Predictions of a model fitted to DFT for possibly hypothetical materials (not simulated directly)

Calculations on P-3m1 Ge2As2Te5(0001) on Imm2 Cu2SnTe3(010) with ML-r2SCAN+rVV10 (remark: this method failed a lab check) yield a work per unit area to separate the interface into two free surfaces of 0.26 J/m^2.
Calculations on the cubic ErNiSb(110)/tetragonal BaSe3(100) interface with ML-r2SCAN+rVV10 (remark: this method failed a lab check) yield a work per unit area to separate the interface into two free surfaces of 1.89 J/m^2.
Calculations on the cubic Si(100)/orthorhombic Sr3As4(010) interface with ML-r2SCAN+rVV10 (remark: this method failed a lab check) yield a work per unit area to separate the interface into two free surfaces of 1.31 J/m^2.
Calculations on the tetragonal Ga2AsP(100) [zincblende (110)]/hexagonal GaN(11-20) interface with ML-r2SCAN+rVV10 (remark: this method failed a lab check) yield a work per unit area to separate the interface into two free surfaces of 1.31 J/m^2.
With ML-r2SCAN+rVV10, we obtain for the cubic RbBr(100)/tetragonal La2O2Te(103) interface (remark: this method failed a lab check) a work per unit area to separate the interface into two free surfaces of 0.44 J/m^2.
With ML-r2SCAN+rVV10, we obtain for the hexagonal Co(10-11)/cubic Xe(100) interface, coincidence cell 3 (remark: this method failed a lab check) a work per unit area to separate the interface into two free surfaces of 0.21 J/m^2.
With ML-r2SCAN+rVV10, we obtain for the tetragonal AlInP2(112) [zincblende (110)]/bcc Ta(100) interface, coincidence cell 3 (remark: this method failed a lab check) a work per unit area to separate the interface into two free surfaces of 3.12 J/m^2.
With ML-r2SCAN+rVV10, we obtain for the cubic AlP(110)/tetragonal Ba4Sb2O(001) interface (remark: this method failed a lab check) a work per unit area to separate the interface into two free surfaces of 0.59 J/m^2.
With ML-r2SCAN+rVV10, we obtain for the hexagonal VB2(10-11)/cubic TaC(100) interface (remark: this method failed a lab check) a work per unit area to separate the interface into two free surfaces of 2.50 J/m^2.
Calculations on the hexagonal WN(10-12)/trigonal PtS2(0001) interface with ML-r2SCAN+rVV10 (remark: this method failed a lab check) yield a work per unit area to separate the interface into two free surfaces of 2.50 J/m^2.
Calculations on the C15 HfMo2(110)/orthorhombic SrCaSn(001) interface with ML-r2SCAN+rVV10 (remark: this method failed a lab check) yield a work per unit area to separate the interface into two free surfaces of 2.20 J/m^2.
With ML-r2SCAN+rVV10, we obtain for P63/mmc Ti2AlC(0001) on I-42m Zr3GeO8(101) (remark: this method failed a lab check) a work per unit area to separate the interface into two free surfaces of 3.03 J/m^2.
Calculations on the tetragonal AgInS2(110)/rhombohedral InF3(10-14) interface with ML-r2SCAN+rVV10 (remark: this method failed a lab check) yield a work per unit area to separate the interface into two free surfaces of 1.19 J/m^2.
With ML-r2SCAN+rVV10, we obtain for the rock-salt MgO(100)/cubic Rb2O(111) interface (remark: this method failed a lab check) a work per unit area to separate the interface into two free surfaces of 0.21 J/m^2.
Calculations on the rock-salt ThP(100)/tetragonal InGaSb2(112) [zincblende (110)] interface with ML-r2SCAN+rVV10 (remark: this method failed a lab check) yield a work per unit area to separate the interface into two free surfaces of 1.05 J/m^2.
Calculations on the TaN(11-20) [P-6m2]/fcc Rh(111) interface with ML-r2SCAN+rVV10 (remark: this method failed a lab check) yield a work per unit area to separate the interface into two free surfaces of 4.70 J/m^2.
With ML-r2SCAN+rVV10, we obtain for the C15 ZrW2(110)/orthorhombic Ti9Se2(010) interface (remark: this method failed a lab check) a work per unit area to separate the interface into two free surfaces of 3.59 J/m^2.
With ML-r2SCAN+rVV10, we obtain for the InSe(0001) [P6_3/mmc]/rhombohedral MgAl2Se4(0001) interface (remark: this method failed a lab check) a work per unit area to separate the interface into two free surfaces of 0.20 J/m^2.
With ML-r2SCAN+rVV10, we obtain for the fcc Ag(111)/CdSb-type ZnAs(010) interface (remark: this method failed a lab check) a work per unit area to separate the interface into two free surfaces of 1.24 J/m^2.
With ML-r2SCAN+rVV10, we obtain for P-6m2 TaN(10-10) on Immm Na2PtO2(001) (remark: this method failed a lab check) a work per unit area to separate the interface into two free surfaces of 0.93 J/m^2.
Calculations on the hexagonal AuSn(0001)/orthorhombic FeP2(101) interface with ML-r2SCAN+rVV10 (remark: this method failed a lab check) yield a work per unit area to separate the interface into two free surfaces of 2.06 J/m^2.
Calculations on the cubic BaF2(111)/cubic PoO2(111) interface with ML-r2SCAN+rVV10 (remark: this method failed a lab check) yield a work per unit area to separate the interface into two free surfaces of 0.54 J/m^2.
With ML-r2SCAN+rVV10, we obtain for the cubic CdSe(110)/orthorhombic KO(010) interface (remark: this method failed a lab check) a work per unit area to separate the interface into two free surfaces of 0.34 J/m^2.
With ML-r2SCAN+rVV10, we obtain for the monoclinic Ni3Sn4(001)/hexagonal Si3N4(10-10) interface (remark: this method failed a lab check) a work per unit area to separate the interface into two free surfaces of 2.03 J/m^2.